Estimated by a model fitted to DFT

When a film of Zr(101̄0) on SrPd₅(0001) is calculated with ML-predicted r²SCAN+rVV10, the ideal work of separation (W_sep) is 5 J/m2. When a film of WC(101̄1) on K₂PtS₂(011) is calculated with ML-predicted r²SCAN+rVV10 (remark: this method failed a lab check: work of separation), the ideal work of separation (W_sep) is 0.9 J/m2. We ran ML-predicted r²SCAN+rVV10 on a film of Ti₂GaN(0001) on ZrSi(010) and found that its ideal work of separation (W_sep) is 4.6 J/m2. When a film of TiN(100) on V(111) is calculated with ML-predicted r²SCAN+rVV10, the ideal work of separation (W_sep) is 3.8 J/m2. When Pnma Nb2C(201) on Pm-3m NbO(100) is calculated with ML-predicted r²SCAN+rVV10, the ideal work of separation (W_sep) is 4.7 J/m2. When a film of CuAl(001) on TiNiSn(110) is calculated with ML-predicted r²SCAN+rVV10 (remark: this method failed a lab check: work of separation), the ideal work of separation (W_sep) is 2.8 J/m2. We ran ML-predicted r²SCAN+rVV10 on a film of NdTe(100) on trigonal SiO₂(011̄1) (remark: this method failed a lab check: work of separation) and found that its ideal work of separation (W_sep) is 1.5 J/m2. We ran ML-predicted r²SCAN+rVV10 on a film of FeAl₆(100) on Th(100) and found that its ideal work of separation (W_sep) is 2.7 J/m2. We ran ML-predicted r²SCAN+rVV10 on a film of Te(101̄0) on PtAs₂(100) and found that its ideal work of separation (W_sep) is 0.9 J/m2. When a film of CuMnAs(100) on PdCu₃(100) is calculated with ML-predicted r²SCAN+rVV10, the ideal work of separation (W_sep) is 2.8 J/m2. We ran ML-predicted r²SCAN+rVV10 on a film of V₃B₂(110) on Sb₂Se₃(100) (remark: this method failed a lab check: work of separation) and found that its ideal work of separation (W_sep) is 3.1 J/m2. When P21/c Pt5Se4(001) on Im-3m Mo(100) is calculated with ML-predicted r²SCAN+rVV10, the ideal work of separation (W_sep) is 3 J/m2.